# Learned estimates of DFT results

Within ML-r²SCAN, orthorhombic ordered W₀.₅Mo₀.₅C (Imm2) is found to have a free-carrier plasma frequency of 2.31 eV.

Within ML-r2SCAN+rVV10 with HSE06 band edges, a titanium hydride (101)/magnesium oxide (100) stack (remark: this method failed a lab check) is found to have an electron injection barrier of 3.03 eV.

hexagonal Ni₂Bi₂S₅ (P6₃/mmc) was studied in ML-HSE, where its estimated band gap equals 1.10 eV.

In0.0625Ga0.9375As/AlSb on InAs(001) was studied in ML-HSE06 + SOC (remark: this method failed a lab check), where its CBO (second layer relative to the first layer) equals 1.19 eV.

the junction between Al₀.₆₂₅In₀.₃₇₅Sb and gallium antimonide, (001) orientation, at the in-plane lattice constant of In₀.₃₁₂₅Ga₀.₆₈₇₅Sb was studied in ML-HSE06 + SOC (remark: this method failed a lab check), where its CBO (second layer relative to the first layer) equals -0.64 eV.

Within an ML model of a dielectric-dependent hybrid + SOC, the junction between β-Al₁.₅In₀.₂₅Ga₀.₂₅O₃ and β-Al₀.₂₅In₀.₂₅Ga₁.₅O₃, (001) orientation, at the in-plane lattice constant of β-AlIn₀.₂₅Ga₀.₇₅O₃ (remark: this method failed a lab check) is found to have a CBO (second layer relative to the first layer) of -0.87 eV.

In0.75Al0.1875Ga0.0625As0.75Sb0.25/AlSb on CdSe0.375Te0.625(110) was studied in ML-HSE06 + SOC (remark: this method failed a lab check), where its CBO (second layer relative to the first layer) equals 1.41 eV.

tetragonal Ni₄Al₅ (I4/mmm) was studied in ML-GGA-PBEsol, where its ρ(300 K) equals 8.1 uOhm cm.

Within ML-r²SCAN, tetragonal Ga₇AgLa₂ (P4̄m2) is found to have a shear modulus of elasticity of 34.1 GPa.

Within ML-HSE06 + SOC, the junction between GaSb₀.₃₇₅As₀.₆₂₅ and AlSb₀.₁₂₅As₀.₈₇₅, (001) orientation, at the in-plane lattice constant of InP (remark: this method failed a lab check) is found to have a VBO (first layer relative to the second layer) of 0.64 eV.

hexagonal Be₂Pd₃Sr (P6/mmm) was studied in ML-r²SCAN, where its bulk modulus equals 113 GPa.

Within ML-r2SCAN with HSE06 band edges, NbB on InGaP2(110) (remark: this method failed a lab check) is found to have an electron injection barrier of 0.80 eV.